To the reader: each result here is what a machine-learned model estimates the named functional would give, not a calculation or measurement. Some random noise has been added.

The estimated r2SCAN number for the relaxed film-substrate work of separation of Cu(111) deposited over S at a coverage of 1/4 ML on trigonal boria-type B2O3(01-11) (remark: not checked against measurements) is about 0.12 J m⁻².
Property: separation energy per unit area (after relaxation, impurity kept on the side that minimizes the energy); system: the Cu(111)-on-paratellurite-type TeO2(101) interface carrying C impurities at 1.3e15 cm⁻² (remark: this method failed a lab check: a work of adhesion's change between two substrates); estimated r2SCAN+rVV10 value: about 0.3 J m⁻².
The short answer is that the estimated r2SCAN dopant segregation energy for an interface between Ta2B and Si(110) containing Ag at an interstitial site (remark: an idealized interface) is -1.8 eV.
Using estimated HSE06, we find that the pair binding energy for neutral pair from neutral constituents (positive = bound) for Co on Ge's site next to Sn on Ge's site in diamond-cubic Ge (Fd-3m) is 0.5 eV.
This section concerns a Pt<sub>Zr</sub>-Pd<sub>Zr</sub> pair in baddeleyite (zirconia), whose binding energy of the complex (> 0 is attractive) for neutral defects in estimated HSE06 is about 0.60 eV.
